Surrogate-model predictions

We ran surrogate r2SCAN+rVV10 on a cubic ScPt(110)/cubic ThN(110) stack and found that its work of separation is 2.29 J/m². When a hexagonal Zn(10-10)/rhombohedral CaGa₂As₂(10-14) stack is calculated with surrogate r2SCAN+rVV10 (remark: this method failed a lab check: work of separation), the work of separation is 0.91 J/m². We ran surrogate r2SCAN+rVV10 on an α-W(110)/cubic Co₂MnGa(111) stack and found that its work of separation is 5.34 J/m². When an α-Th(100)/cubic GaN(100) stack is calculated with surrogate r2SCAN+rVV10 (remark: this method failed a lab check: work of separation), the work of separation is 4.82 J/m². When a cubic ScPt₃(111)/cubic TlBr(110) stack is calculated with surrogate r2SCAN+rVV10 (remark: this method failed a lab check: work of separation), the work of separation is 1.13 J/m². We ran surrogate r2SCAN+rVV10 on the La(111)/Ti-terminated Ti₂SC(0001) (211 MAX type) interface (remark: this method has passed no lab check, and failed one on pairs that react) and found that its work of separation is 2.63 J/m². We ran surrogate r2SCAN+rVV10 on Fm-3m TiN(100) on C2/m In2Ge2O7(010) (remark: this method failed a lab check: work of separation) and found that its work of separation is 1.38 J/m². When P42/mnm Ti2N(110) on P63/mmc Ti3Al(10-10) is calculated with surrogate r2SCAN+rVV10, the work of separation is 3.73 J/m². We ran surrogate r2SCAN+rVV10 on R-3m NaLuS2(0001) on P4mm BaTiO3(100) and found that its work of separation is 0.96 J/m². We ran surrogate r2SCAN+rVV10 on a hexagonal YSi₂(10-10)/orthorhombic Ru₅Si₃(010) stack and found that its work of separation is 3.99 J/m². We ran surrogate r2SCAN+rVV10 on a hexagonal MgB₂(10-11)/tetragonal WSi₂(001) stack and found that its work of separation is 2.73 J/m². We ran surrogate r2SCAN+rVV10 on a monoclinic TaSb₂(20-1)/wurtzite CuI(11-20) stack (remark: this method failed a lab check: work of separation) and found that its work of separation is 0.39 J/m².